Surrogate-model predictions

## α-quartz SiO2, +2 state of the Se_O–V_O complex
surrogate r2SCAN results
long-range migration barrier: 3.83 eV

## m-HfO2, 1NN complex of Zr occupying one Hf site with an interstitial Be atom
surrogate HSE06 results
remark: shallow levels aren't counted
location of ε(+2/0) above the valence band edge: 4.3 eV

## SiGe, ordered as zinc blende (the real alloy is random), Ta on the Si sublattice with S on the Ge sublattice as its nearest neighbour
ML-HSE06 results
fixed-charge binding energy (q = 0): 1.31 eV

## C (space group Fd-3m), substitutional As on the C sublattice paired with substitutional Pt on the C sublattice
ML-estimated HSE06 results
pair binding energy for a Fermi level at mid-gap: 1.25 eV

## molybdenite (MoS2) (space group P63/mmc), Mg on the Mo site next to Se replacing a S atom
estimated HSE06 results
remark: shallow levels aren't counted
energy of the -2/-3 transition above the valence band top: 1.05 eV

## wurtzite GaN (space group P63mc), Cd on Ga's site next to interstitial Na
ML-HSE06 results
remark: shallow levels aren't counted
+1/0 level relative to the VBM: 0.04 eV

## AlN, interstitially diffusing B [+1], wurtzite
surrogate HSE06 results
migration energy: 1.31 eV

## 4H-SiC, S atom occupying a C site beside S on the C site
surrogate HSE06 results
remark: shallow levels aren't counted
transition level for +4/+2 relative to the VBM: 1.51 eV

## bixbyite Sc2O3, Al on Sc's site next to Y on Sc's site
ML-estimated HSE06 results
energy lowering upon pairing, Al_Sc(0) + Y_Sc(0) → Al_Sc–Y_Sc(0): 0.2 eV

## orthorhombic Si2N2O, As-on-Si substitution next to O substituting for N
ML-predicted HSE06 results
binding energy (positive if they attract) (between neutral defects): 4.23 eV

## sapphire (Al2O3), Cd on Al's site next to interstitial Li
ML-HSE06 results
binding energy (positive if they attract) (Cd_Al(+1) + Li_i(+1) → Cd_Al–Li_i(+2)): -0.04 eV

## Hf0.5Zr0.5O2 in hafnia's polar orthorhombic form, with Hf and Zr in alternate (001) planes, Be atom occupying a Zr site paired with O replacing a Zr atom
ML-predicted HSE06 results
fixed-charge binding energy for Be_Zr(0) + O_Zr(+2) → Be_Zr–O_Zr(+2): 1.45 eV